Machine-learning estimates, not calculations

* wurtzite GaN, Mg_Ga substitution next to an extra, interstitial Co atom: surrogate HSE06 binding energy of the +1 complex 1.35 eV
* α-Al2O3, C on Al's site next to interstitial C: surrogate HSE06 binding energy for E_F pinned at the conduction band's bottom 1.87 eV
* 4H-SiC, vanadium atom occupying a silicon lattice site complexed with a bismuth atom occupying a silicon lattice site: ML-estimated HSE06 binding energy (neutral pair from neutral constituents, > 0 is attractive) 1.3 eV
* c-Si, 1NN complex of one N atom in place of a host Si atom with the Li interstitial: estimated HSE06 reaction energy gain for N_Si(0) + Li_i(+1) → N_Si–Li_i(+1) 0.31 eV